Surrogate-model predictions

P-6m2 LiPd(0001) on P3221 SiO2(10-11) / estimated r²SCAN+rVV10 (remark: this method failed a lab check: work of separation) / W_sep: 3.19 J m-2
OsAl2(001)/LuNbO4(110) junction / estimated r²SCAN+rVV10 / W_sep: 1.45 J m-2
YPt2(110)/HgPo(110) junction / estimated r²SCAN+rVV10 / W_sep: 2.14 J m-2
Mn2Au(103)/Ru4Si3(001) junction / estimated r²SCAN+rVV10 / W_sep: 3.45 J m-2